formula & symmetry & theory & predicted optical absorption onset relative to E_g [eV] \\
\hline
Hg12H18W2O2 & C2 & ML-r2SCAN+rVV10 shifted to the HSE06 gap & 0.507 \\
Zr2O(PO4)2 & C2/m & ML-r2SCAN shifted to the HSE06 gap & 0.157 \\
LaVO4 & C2/m & ML-r2SCAN shifted to the HSE06 gap & 0.145 \\
SrLaClSe3 & Cmcm & ML-r2SCAN+rVV10 shifted to the HSE06 gap & 0.736 \\
KTl2Tc3Ag3Cl18 & P3m1 & ML-r2SCAN+rVV10 shifted to the HSE06 gap & 0.062 \\
Sr2Mg2P2O & P63/mmc & ML-r2SCAN+rVV10 shifted to the HSE06 gap & 0.629 \\
Na2KYCl6 & R-3 & ML-r2SCAN shifted to the HSE06 gap + SOC & 0.042 \\
Li3AuF6 & P21/c & ML-r2SCAN shifted to the HSE06 gap & 0.134 \\
Na2Ag2PdCl6 & C2/m & ML-r2SCAN+rVV10 shifted to the HSE06 gap & 0.285 \\
In2TeO5 & Pnma & ML-r2SCAN shifted to the HSE06 gap & 0.398 \\
K2ZrSb2Te3Se3 & C2/m & ML-r2SCAN+rVV10 shifted to the HSE06 gap & 0.178 \\
Li3PtSc3O8 & R-3m & ML-r2SCAN shifted to the HSE06 gap & 0.656 \\
Cd2TiSn2O8 & C2/m & ML-r2SCAN shifted to the HSE06 gap & 0.436 \\
KVSI4 & C2 & ML-r2SCAN+rVV10 shifted to the HSE06 gap & 0.107 \\
Ca2NiTe4O10Cl2 & P-1 & ML-r2SCAN+U shifted to the HSE06 gap & 0.193 \\
P16F22Br2Se2 & P-1 & ML-r2SCAN+rVV10 shifted to the HSE06 gap & 0.063 \\